Approximate values: calculated results with some random noise added.

With the approximate r2SCAN+rVV10 with HSE06 band edges functional, the valence band offset of CrN with respect to SrCN2 for SrCN2(01-12) [R-3m] covered by CrN(100) [Fm-3m] works out to 1.6 eV.
Applied to the Ge/Si0.25Ge0.75(001) heterojunction with an interfacial Ge or Si atom replaced by B (1.59×10¹⁴/cm²) (remark: the alloy is an ordered stand-in), approximate HSE gives the segregation energy from bulk Ge as about -0.02 eV.
Evaluating the conduction band offset of AlInP2 with respect to GdInO3 for GdInO3(11-20) [P6_3cm] covered by AlInP2(100) [P-4m2] [zincblende (110)] (remark: 4f levels left out) with approximate r2SCAN+rVV10 with HSE06 band edges gives about 1.3 eV.
As for the Te impurity in Au at T = 700 K, the Gibbs energy of GB segregation with approximate r²SCAN comes out at about -0.5 eV.
For reference, the approximate HSE impurity energy difference (AlAs bulk minus GaAs bulk) for Al- or Ga-site Mg at the AlAs-on-GaAs(001) interface (1.56×10¹⁴/cm²) is about 0.0 eV.
Density functional theory with approximate r²SCAN puts the lowest site segregation energy ΔE_seg for Rh in Ru at 900 K at about -0.21 eV.
If approximate r2SCAN+rVV10 with HSE06 band edges is used for Mo0.75W0.25S2/WSSe bilayer (remark: this method failed a lab check: barrier for holes), the resulting valence band offset of WSSe with respect to Mo0.75W0.25S2 is 1.0 eV.
With approximate r²SCAN, the ΔE_seg (In0.5Ga0.5As bulk → interface) for Cl as an interstitial at the interface of In0.5Al0.5As on In0.5Ga0.5As(001) (1.44×10¹⁴ per cm²) is -0.16 eV.
Result for a P dopant on a Si site complexed with a Zr vacancy in zircon-type ZrSiO4 (remark: P_Si–v_Zr can rearrange into a lower defect), approximate HSE level, (3-/1-) transition level above the valence band: about 2.0 eV.
The conduction band offset of In0.25Ga0.75N with respect to In0.125Al0.625Ga0.25N that approximate HSE06+SOC assigns to the interface of In0.125Al0.625Ga0.25N with In0.25Ga0.75N grown on GaN(0001) is about -1.23 eV.
For reference, the approximate HSE binding energy (positive = bound) for Fermi level in the middle of the gap for an As dopant on a Si site complexed with a Ga dopant on a Si site in α-quartz SiO2 is 1.4 eV.
Evaluating the ΔE (substituting for Si in Si atomic layer 3, relative to the main interface site) for Be_Ge or Be_Si at the Ge/Si(001) interface (1.69×10¹⁴/cm²) with approximate r²SCAN gives about 0.87 eV.
With exchange and correlation described by approximate r2SCAN+rVV10 with HSE06 band edges, the valence band offset of GeTe with respect to MgF2 for Fm-3m GeTe(100) on P42/mnm MgF2(100) is about 6.64 eV.
With the approximate r²SCAN functional, the lowest site segregation energy ΔE_seg for the Zr impurity in W at T = 650 K works out to -1.1 eV.
Approximate r2SCAN+rVV10 with HSE06 band edges predicts the conduction band offset of SiO2 with respect to InGaN2 for InGaN2(010) [Pmc2_1] [wurtzite (10-10)] covered by SiO2(110) [I-42d] to be 3.02 eV.
Note that the approximate HSE (5-/3-) transition level above the valence band for a La vacancy complexed with an O vacancy in hexagonal La2O3 (remark: v_La–v_O(-5) may not be converged) is about 5.4 eV.
The approximate r2SCAN+rVV10 with HSE06 band edges valence band offset of Mo0.25W0.75Se2 with respect to ZrSSe for ZrSSe/Mo0.25W0.75Se2 bilayer (remark: this method failed a lab check: barrier for holes) is 1.29 eV.
Note that the approximate HSE binding energy (positive = bound) for B_Si′ + In_Si× + h⁺ -> (B_Si–In_Si)× for B at a substitutional site complexed with In at a substitutional site in diamond cubic Si is 0.7 eV.
